Output of a DFT surrogate for possibly hypothetical materials (not simulated directly)

rhombohedral Au4 Mg2 Sc1 Zn1 (R-3m) by ML-r²SCAN -> reflectance (450 nm) 64.1 %
IrNb4Mn5 (P4/mmm) by ML-r²SCAN -> reflectance (450 nm) 57.4 %
tetragonal Al3 Ir4 Mg1 (P4/mmm) by ML-r²SCAN -> reflectance (450 nm) 44.3 %
HfGaSn2 (P4/mmm) by ML-r²SCAN+rVV10 -> reflectance (450 nm) 63.1 %
hexagonal Au3 Ga1 Ru3 (P63/m) by ML-r²SCAN -> reflectance (450 nm) 61.9 %
Er5Au4 (Pnna) by ML-r²SCAN -> reflectance (450 nm) 47.8 %
hexagonal Cu3 Ga3 Ir2 Rh1 (P-62m) by ML-r²SCAN -> reflectance (450 nm) 49.1 %
monoclinic Al1 Au7 Ru3 (C2/m) by ML-r²SCAN -> reflectance (450 nm) 57.9 %
tetragonal Ba7 Cu4 In4 Pd2 Zr4 (P4/mbm) by ML-r²SCAN -> reflectance (450 nm) 46.0 %
tetragonal Ir1 Nb4 Si1 Sn2 (I4/mcm) by ML-r²SCAN -> reflectance (450 nm) 50.3 %
hexagonal Cu2 La1 Mg3 Y3 (P-62m) by ML-r²SCAN -> reflectance (450 nm) 52.6 %
Ti5Al3 (I4/mcm) by ML-r²SCAN -> reflectance (450 nm) 50.1 %
Sr2ThGa9Ge12 (P1) by ML-r²SCAN -> reflectance (450 nm) 55.9 %
orthorhombic Au1 C2 W2 (Pnma) by ML-r²SCAN -> reflectance (450 nm) 47.2 %
monoclinic Ca1 Cu2 La1 Sb2 (Cm) by ML-r²SCAN -> reflectance (450 nm) 42.7 %
Hf3Nb14Fe9C7 (Pna21) by ML-r²SCAN -> reflectance (450 nm) 51.9 %
orthorhombic Au2 Dy3 Ga3 (Cmcm) by ML-r²SCAN -> reflectance (450 nm) 40.9 %
tetragonal ordered Al0.5In3.5Rh3 (I4/mmm) by ML-r²SCAN -> reflectance (450 nm) 43.1 %
Zr2V3W (I4/mcm) by ML-r²SCAN -> reflectance (450 nm) 58.2 %
Ca3Mn3Ge8Ir8 (Cmm2) by ML-r²SCAN -> reflectance (450 nm) 45.1 %
monoclinic Al1 Cu1 Sc4 (Cm) by ML-r²SCAN -> reflectance (450 nm) 48.8 %
orthorhombic Ba3 Y2 Zn1 (Cmmm) by ML-r²SCAN -> reflectance (450 nm) 51.3 %
hexagonal Bi2 Ge1 Pd1 Sr1 (P-6m2) by ML-r²SCAN -> reflectance (450 nm) 51.4 %
orthorhombic Hf1 P3 Pb1 Ta1 Y1 (Pnma) by ML-r²SCAN -> reflectance (450 nm) 44.4 %
Pt5Ga (C2/m) by ML-r²SCAN -> reflectance (450 nm) 60.7 %
orthorhombic Ir1 Pt1 Ru1 V1 (Pmmm) by ML-r²SCAN -> reflectance (450 nm) 70.9 %
orthorhombic Cu1 La1 Si2 (Cmcm) by ML-r²SCAN -> reflectance (450 nm) 50.5 %
ZrNbNi5Ag2 (Pmmm) by ML-r²SCAN -> reflectance (450 nm) 58.4 %
orthorhombic Fe2 Mg2 Sn3 (Cmcm) by ML-r²SCAN -> reflectance (450 nm) 56.6 %
orthorhombic Bi3 Fe1 La1 Mg2 (Imm2) by ML-r²SCAN -> reflectance (450 nm) 49.1 %
tetragonal Cu5 Hf1 Ta4 (P4/mmm) by ML-r²SCAN -> reflectance (450 nm) 46.9 %
hexagonal Au6 Ga1 Zn6 (P6/mmm) by ML-r²SCAN -> reflectance (450 nm) 72.9 %